Estimated by a model fitted to DFT

Crystal	Space group	Case	Method	Remark	Result
alpha-Al2O3	-	Te on O's site next to interstitial Cu	ML-HSE06	-	binding energy (attraction positive) for Te_O(0) + Cu_i(-1) → Te_O–Cu_i(-1) 1.03 eV
wurtzite AlN	P63mc	Fe at an interstitial site in the first coordination shell of Ti on the Al sublattice	surrogate HSE06	-	binding energy (attraction positive) for Ti_Al(+1) + Fe_i(0) → Ti_Al–Fe_i(+1) 0.58 eV
rutile SnO2	P42/mnm	As on O's site next to Sb on Sn's site	ML-estimated HSE06	-	binding energy associated with As_O(0) + Sb_Sn(+1) → As_O–Sb_Sn(+1) 0.26 eV
wurtzite ZnO	P63mc	complex of a strontium atom occupying a zinc site and a Fe_i interstitial	ML-predicted HSE06	-	binding energy associated with Sr_Zn(0) + Fe_i(+2) → Sr_Zn–Fe_i(+2) 0.12 eV
SiC	-	0 state of Mg interstitial, 4H	ML-HSE06	-	rate-limiting migration barrier 2.21 eV
SiO2	P3221	H migration by the interstitial mechanism, α-quartz, charge +1	surrogate r2SCAN	-	activation energy for migration 0.41 eV
Hf0.5Zr0.5O2 in hafnia's polar orthorhombic form, with Hf and Zr in alternate (001) planes	-	one Ga atom in place of a host Hf atom paired with the Na-on-Hf substitution at nearest-neighbour distance	ML-estimated HSE06	shallow levels aren't counted	transition level for -2/-4 relative to the VBM 1.97 eV
HfO2	Pca21	complex of boron in place of one hafnium atom and substitutional potassium on the hafnium sublattice	ML-HSE06	shallow levels aren't counted	transition level above valence band (-1/-2) 1.37 eV
wurtzite GaN	P63mc	interstitial Fe paired with interstitial Ga	estimated HSE06	-	charge-conserving binding energy for Fe_i(0) + Ga_i(+1) → Fe_i–Ga_i(+1) 0.83 eV
monoclinic ZrO2	-	one Hf atom in place of a host Zr atom next to the Sb-on-Zr substitution	surrogate HSE06	-	binding energy (Fermi level at the host's own trapped hole's level) 0 eV
silicon	-	interstitial H atom with a single Se atom replacing Si as its nearest neighbour	ML-HSE06	-	reaction energy gain for Se_Si(0) + H_i(+1) → Se_Si–H_i(+1) 1.77 eV
c-In2O3	-	substitutional P on the O site next to vanadium at an interstitial site	ML-predicted HSE06	shallow levels aren't counted	transition level above valence band (+4/+2) 1 eV
rutile GeO2	-	Cl on O's site next to Sr on Ge's site	estimated HSE06	shallow levels aren't counted	ε(0/-1) referenced to the valence band edge 1.14 eV
ZnTe	-	vacancy-assisted Si on Te sites (with V_Te) carrying total charge +2, zinc-blende	estimated r2SCAN	-	kinetic barrier to long-range diffusion 1.36 eV
periclase (MgO)	-	Al on Mg's site next to S on O's site	ML-HSE06	-	charge-conserving binding energy for Al_Mg(+1) + S_O(+2) → Al_Mg–S_O(+3) -0.57 eV
tetragonal SrTiO3	-	Ca_Ti-N_O pair	estimated HSE06	shallow levels aren't counted	position of the +2/+1 level above the VBM 1.56 eV
bulk 2H-WSe2	-	chlorine at a selenium site paired with indium in place of one tungsten atom	estimated HSE06	-	complex binding energy with E_F at the valence band's top 0.84 eV
β-Si3N4	P63/m	O on N's site next to Zr on Si's site	surrogate HSE06	-	stabilization energy of the pair in O_N(-1) + Zr_Si(-2) → O_N–Zr_Si(-3) 1.49 eV
zinc-blende InP	-	Na atom at an interstitial site beside interstitial In	estimated HSE06	-	reaction energy gain for In_i(+1) + Na_i(+1) + 2 e⁻ → In_i–Na_i(0) -0.03 eV
beta-Ga2O3	C2/m	Lu on Ga's site next to Nb on Ga's site	ML-HSE06	shallow levels aren't counted	transition level below conduction band (+2/+1) 1.36 eV
zinc-blende CdTe	-	lanthanum at a cadmium site next to a C_i interstitial	surrogate HSE06	-	stabilization energy of the pair in La_Cd(+1) + C_i(0) → La_Cd–C_i(+1) 0.34 eV